Machine-learning estimates for possibly hypothetical materials (not simulated directly)

Calculations on In0.1875Ga0.8125As/In0.375Al0.625P on In0.125Al0.875As(001) with ML-HSE06 with spin–orbit coupling yield a predicted Eg(first layer) of 0.98 eV.
Calculations on the In0.1875Al0.8125As0.0625P0.9375/In0.5625Al0.375Ga0.0625P interface grown on GaAs(001) with ML-HSE06 with spin–orbit coupling yield a predicted Eg(first layer) of 1.99 eV.
Calculations on the Al0.8125In0.1875P/Ga0.3125In0.6875P interface grown on GaP(001) with ML-HSE06 with spin–orbit coupling yield a predicted Eg(first layer) of 2.04 eV.
Calculations on Al0.5625Ga0.4375N/ZnO on ZnO(0001) with ML-HSE06 with spin–orbit coupling yield a predicted Eg(first layer) of 3.74 eV.
With ML-HSE06 with spin–orbit coupling, we obtain for the In0.1875Al0.125Ga0.6875As/InP0.5625As0.4375 interface grown on Al0.75Ga0.25P(001) a predicted Eg(first layer) of 1.26 eV.
With ML-HSE06 with spin–orbit coupling, we obtain for GaAs0.5Sb0.5/Hg0.1875Zn0.8125Te on GaSb(001) a predicted Eg(first layer) of 0.322 eV.
Calculations on In0.8125Al0.1875P/In0.5Al0.5As on AlAs(110) with ML-HSE06 with spin–orbit coupling yield a predicted Eg(first layer) of 1.81 eV.
With ML-HSE06 with spin–orbit coupling, we obtain for the Ga0.25In0.75As/Al0.125Ga0.875As0.1875Sb0.8125 interface grown on In0.875Al0.125P(001) a predicted Eg(first layer) of 0.449 eV.
Calculations on the Ga0.5625Al0.4375As/AlP interface grown on Ge(110) with ML-HSE06 with spin–orbit coupling yield a predicted Eg(first layer) of 1.92 eV.
Calculations on the AlP/GaSb0.5625As0.4375 interface grown on InAs(110) with ML-HSE06 with spin–orbit coupling yield a predicted Eg(first layer) of 0.84 eV.
Calculations on the Ga0.25Al0.75Sb/In0.625Al0.375As0.75Sb0.25 interface grown on In0.8125Al0.1875P(001) with ML-HSE06 with spin–orbit coupling yield a predicted Eg(first layer) of 0.87 eV.
With ML-HSE06 with spin–orbit coupling, we obtain for the Al0.5In0.5As/Al0.1875Ga0.8125As0.375P0.625 interface grown on GaAs(001) a predicted Eg(first layer) of 1.53 eV.
Calculations on the In0.1875Al0.125Ga0.6875As/GaAs interface grown on InP(001) with ML-HSE06 with spin–orbit coupling yield a predicted Eg(first layer) of 0.83 eV.
Calculations on the Al0.8125In0.1875N/Al0.6875In0.3125N interface grown on GaN(10−10) with ML-HSE06 with spin–orbit coupling yield a predicted Eg(first layer) of 3.77 eV.
With ML-HSE06 with spin–orbit coupling, we obtain for the AlP0.4375As0.5625/AlP0.9375As0.0625 interface grown on AlAs0.4375P0.5625(001) a predicted Eg(first layer) of 2.02 eV.
Calculations on the Al0.625In0.375P/AlSb0.0625As0.9375 interface grown on GaAs(001) with ML-HSE06 with spin–orbit coupling yield a predicted Eg(first layer) of 2.15 eV.
Calculations on the ZnTe/MgTe0.25Se0.75 interface grown on Zn0.5Cd0.5Te(001) with ML-HSE06 with spin–orbit coupling yield a predicted Eg(first layer) of 1.66 eV.
With ML-HSE06 with spin–orbit coupling, we obtain for the GaP0.125As0.875/Hg0.1875Mg0.8125S0.6875Se0.3125 interface grown on In0.8125Al0.1875P(001) a predicted Eg(first layer) of 0.97 eV.
With ML-HSE06 with spin–orbit coupling, we obtain for AlAs0.625P0.375/Si0.96875Ge0.03125 on GaAs(001) a predicted Eg(first layer) of 1.83 eV.
With ML-HSE06 with spin–orbit coupling, we obtain for the In0.375Al0.625P0.9375Sb0.0625/Ga0.375In0.625As interface grown on GaSb(001) a predicted Eg(first layer) of 0.98 eV.
With ML-HSE06 with spin–orbit coupling, we obtain for the Ga0.75In0.25As/Al0.5In0.5As interface grown on Ge(001) a predicted Eg(first layer) of 0.94 eV.
Calculations on the GaSb/Al0.875In0.125Sb interface grown on InP(001) with ML-HSE06 with spin–orbit coupling yield a predicted Eg(first layer) of 0.67 eV.
With ML-HSE06 with spin–orbit coupling, we obtain for the InP/Ge0.28125Si0.71875 interface grown on In0.375Ga0.625As(001) a predicted Eg(first layer) of 1.38 eV.
Calculations on CdS0.6875Se0.3125/GaAs0.0625Sb0.9375 on InP(001) with ML-HSE06 with spin–orbit coupling yield a predicted Eg(first layer) of 1.77 eV.